Calculated results with some random noise added

Crystal & Symmetry & Case & Method & Remark & Result \\
\hline
α-CaF2 & - & nearest-neighbor pair of Y replacing a Ca atom and substitutional Y on the Ca sublattice & approximate HSE06 & the host may rearrange around Y_Ca–Y_Ca(0) & binding energy (positive if they attract) (between neutral defects) 0.97 eV \\
2H-AlN & - & first-neighbour pair formed by the N monovacancy and the H interstitial & approximate HSE06 & - & neutral binding energy 2.52 eV \\
zinc-blende SiGe & F-43m & single Si vacancy and Sn at a site normally held by Ge side by side, an ordered alloy & approximate HSE06 & - & transition level above valence band (+1/0) 0.32 eV \\
m-HfO2 & - & vacancy left by a missing O atom directly beside a single Hf vacancy & approximate HSE06 & the host may rearrange around v_Hf–v_O(+1); the host may rearrange around v_Hf–v_O(0) & energy of the +1/0 transition above the valence band top 1.9 eV \\
rhombohedral LaAlO3 & - & O monovacancy adjacent to the La monovacancy & approximate HSE06 & - & +2/+1 level, VBM-referenced 0.25 eV \\
baddeleyite (ZrO2) & - & Ca substituting for Zr & approximate HSE06 & the host may rearrange around Ca_Zr(0) & 0/-2 charge-state transition energy above the VBM 1.39 eV \\
GaN & - & Sb interstitial [+3], wurtzite & approximate r2SCAN & In r2SCAN another form that isn't compact lies up to 0.1 eV below the one that the barrier counts from & rate-limiting migration barrier (within the (0 0 1) plane) 1.41 eV \\
α-Al2O3 & - & Cl interstitial carrying total charge +1 & approximate r2SCAN & - & activation energy for migration (in all three dimensions) 1.54 eV \\
β-Ga2O3 & - & Zn_int in charge state +2 & approximate r2SCAN & - & diffusion barrier (along [0 1 0]) 0.64 eV \\
SrTiO3 & - & F(O) diffusing via V(O) in charge state +3, tetragonal & approximate r2SCAN & The guest and the vacancy have formal charges of one sign, so they may repel, and be kept together only by the definition & migration barrier (in all three dimensions) 0.91 eV \\
diamond-cubic Ge & - & silicon on the germanium site beside a Si_Ge substitution & approximate HSE06 & - & binding energy with pair and constituents neutral -0.13 eV \\
HfZrO4 & Pc & La on Hf's site next to Ta on Hf's site, an ordered alloy & approximate HSE06 & some electrons of La_Hf–Ta_Hf(-3) may be the host's own & -2/-3 transition level relative to the CBM (downward) 0.46 eV \\
BAs & F-43m & mobile interstitial Ta carrying total charge 0, zinc-blende, unpaired electrons: 1 & approximate r2SCAN & - & rate-limiting migration barrier (in all three dimensions) 3.19 eV \\
SiC & - & Fe_int in the 0 charge state, 3C, unpaired electrons: 2 & approximate HSE06 & - & migration barrier (in all three dimensions) 1.97 eV \\
zinc-blende InP & F-43m & single In vacancy in the first coordination shell of the P vacancy & approximate HSE06 & v_In–v_P(+2) can rearrange into a lower defect; at or just beyond a band edge in HSE06 & +2/+1 thermodynamic level below the CBM 1.02 eV \\
bixbyite In2O3 & - & 1NN complex of substitutional Zr on the In site with Mg substituting for In & approximate HSE06 & - & defect-pair binding energy for Mg_In(-1) + Zr_In(+1) → Mg_In–Zr_In(0) 0.29 eV \\
BN & F-43m & interstitial H atoms in charge state +1, zinc-blende & approximate r2SCAN & - & long-range migration barrier (in all three dimensions) 0.48 eV \\
zinc-blende GaSb & F-43m & Si_Sb-V_Sb complex & approximate HSE06 & Si_Sb–v_Sb can rearrange into a lower defect & transition level above valence band (+2/0) 0.71 eV \\
diamond cubic Si & Fd-3m & Cr atom at an interstitial site beside Au in place of one Si atom & approximate HSE06 & - & +1/0 level relative to the VBM 0.85 eV \\
zinc-blende GaAs & - & F in interstitial configuration in the -1 charge state & approximate r2SCAN & - & activation energy for migration (in all three dimensions) 1.52 eV \\
ZnTe & - & interstitial Au carrying total charge +1, zinc-blende & approximate r2SCAN & The lowest form's or the saddle's largest moves, in the smaller cell and then in HSE06, add up to over 0.8 Å, so HSE06's value is less sure & hopping barrier for long-range diffusion (in all three dimensions) 0.5 eV \\
Y2O3 & - & Al in interstitial configuration carrying total charge +3, bixbyite & approximate r2SCAN & - & diffusion barrier (in all three dimensions) 1.79 eV \\
zinc-blende AlAs & F-43m & nearest-neighbor pair of a H_i interstitial and an O atom occupying an As site & approximate HSE06 & - & binding energy (positive if they attract) (between neutral defects) 2.78 eV \\
quartz-type GeO2 & - & Zr on interstitial sites with charge +2 & approximate HSE06 & At the highest saddle the closed shell isn't the lowest electronic state & diffusion barrier (along [0 0 1]) 2.05 eV \\